Within ML-r2SCAN+rVV10, LiSrPuBr6 (space group P-1) is found to have a density of 4.64 g/cm³.